These calculated values have been blurred a little, so none is exact.

Entry for HfS2 (0001) covered by Fe3Al2Si4 (001) (remark: this method failed a lab check: work of separation): approximate r2SCAN+rVV10 ideal work of separation (W_sep) = 1.75 J/m2.
We report the approximate r2SCAN+rVV10 ideal work of separation (W_sep) for LaYO3 (110) covered by Ti3Al (0001) (remark: this method failed a lab check: work of separation) as about 2.0 J/m2.
System: Te (10-10) covered by ScAs (100) (remark: this method failed a lab check: work of separation); functional: approximate r2SCAN+rVV10; ideal work of separation (W_sep): about 0.1 J/m2.
At the approximate r2SCAN+rVV10 level, the ideal work of separation (W_sep) for Ni3Si (111) covered by SrPd2 (111) is 2.2 J/m2.
In the approximate r2SCAN+rVV10 description of MoP (10-10) covered by TaTe4 (100), the ideal work of separation (W_sep) is about 0.51 J/m2.
Entry for I41/amd YSi2(001) on P-6m2 WC(10-10): approximate r2SCAN+rVV10 ideal work of separation (W_sep) = about 3.1 J/m2.
With exchange and correlation described by approximate r2SCAN+rVV10, the separation work for Al (001)/ReB2 (10−10) (rhenium diboride type) is 3.80 J/m2.
Within the approximate r2SCAN+rVV10 approximation, the separation work for Co (0001)/Bi2O3 (−101) (bismite type) (remark: this method failed its lab check) takes the value about 0.72 J/m2.
Note that the approximate r2SCAN+rVV10 ideal work of separation (W_sep) for Nb (110) covered by Fe (110) is about 4.9 J/m2.
In the approximate r2SCAN+rVV10 description of NbPd3 (001) covered by LaPt2 (100), the ideal work of separation (W_sep) is about 4.2 J/m2.
Approximate r2SCAN+rVV10 separation work for Sn (100)/Sr-terminated SrVO3 (001) (cubic perovskite type): about 1.2 J/m2.
Question: For InP (100) covered by Rh2P (100) (remark: this method failed a lab check: work of separation), what is the ideal work of separation (W_sep) in approximate r2SCAN+rVV10? Answer: about 3.8 J/m2.
For ScN (100) covered by AlN (10-10), we find the approximate r2SCAN+rVV10 ideal work of separation (W_sep) to be 1.5 J/m2.
For Fm-3m Rh2P(111) on P-3m1 La2O3(0001) (remark: this method failed a lab check: work of separation), approximate r2SCAN+rVV10 gives the ideal work of separation (W_sep) as 0.76 J/m2.
Question: For Cu3Au (111)/YOF (0001) (rhombohedral oxyfluoride type) (remark: this method failed a lab check: a work of adhesion's change between two substrates), what is the separation work in approximate r2SCAN+rVV10? Answer: 0.47 J/m2.
For CaS (100) covered by Co2FeAl (100) (remark: this method failed a lab check: work of separation), approximate r2SCAN+rVV10 gives the ideal work of separation (W_sep) as about 1.2 J/m2.
Method: approximate r2SCAN+rVV10; property: ideal work of separation (W_sep); structure: C2/c Cu6Sn5(100) on Fm-3m NaBr(110) (remark: this method failed a lab check: work of separation); value: about 0.0 J/m2.
For a system consisting of Cu3Au (111)/C (0001) (graphite structure) (remark: this method failed its lab check), the approximate r2SCAN+rVV10 separation work is about 0.47 J/m2.
